Surrogate-model predictions

Pm-3m TbMg(100) on Pm-3m LaZn(111) by ML-r2SCAN+rVV10 -> interfacial work of separation 2.1 J m⁻²
α2-Ti3Al(10-10)/hexagonal SrAgP(10-14) by ML-r2SCAN+rVV10 (remark: this method failed a lab check: work of separation) -> interfacial work of separation 2.2 J m⁻²
hexagonal SrAg5(10-10)/hexagonal ZrB2(0001) by ML-r2SCAN+rVV10 -> interfacial work of separation 2.7 J m⁻²
orthorhombic K2Se3(110)/tetragonal CaMoO4(112) by ML-r2SCAN+rVV10 -> interfacial work of separation 0.6 J m⁻²
Pmmn Cu3Sn(001) on Fm-3m ScSe(100) by ML-r2SCAN+rVV10 -> interfacial work of separation 1.1 J m⁻²
Cmcm CaTi2O4(010) on Pna21 ZnGeN2(100) by ML-r2SCAN+rVV10 (remark: this method failed a lab check: work of separation) -> interfacial work of separation 2.4 J m⁻²
fcc Ag(110)/tetragonal TiAl3(112) by ML-r2SCAN+rVV10 -> interfacial work of separation 2.1 J m⁻²
hexagonal MoS2(0001)/hexagonal CdS(0001)B by ML-r2SCAN+rVV10 -> interfacial work of separation 0.4 J m⁻²
orthorhombic YGe(001)/hexagonal SrCuAs(0001) by ML-r2SCAN+rVV10 (remark: this method failed a lab check: work of separation) -> interfacial work of separation 1.2 J m⁻²
P6/mmm LaZn5(0001) on P6/mmm TiB2(0001) by ML-r2SCAN+rVV10 -> interfacial work of separation 4.5 J m⁻²
Fm-3m Co2MnAl(111) on I4/mcm TlInSe2(100) by ML-r2SCAN+rVV10 (remark: this method failed a lab check: work of separation) -> interfacial work of separation 1.8 J m⁻²
hexagonal V2AlC(0001)/cubic Yb(100) by ML-r2SCAN+rVV10 -> interfacial work of separation 2.6 J m⁻²
Ga-terminated 211 MAX-type Ti2GaC(0001)–Be(0001) interface by ML-r2SCAN+rVV10 (remark: this method has passed no lab check, and failed one on pairs that react) -> interfacial work of separation 2.5 J m⁻²
Pm-3m TiRu(111) on P63/mmc Tm(10-10) by ML-r2SCAN+rVV10 -> interfacial work of separation 4 J m⁻²
Pm-3n Nb3Sn(110) on Fm-3m Ag(110) by ML-r2SCAN+rVV10 -> interfacial work of separation 2.9 J m⁻²
Mo-terminated A15-type Mo3Si(110)–Au(001) interface by ML-r2SCAN+rVV10 (remark: this method has passed no lab check, and failed one on pairs that react) -> interfacial work of separation 3.5 J m⁻²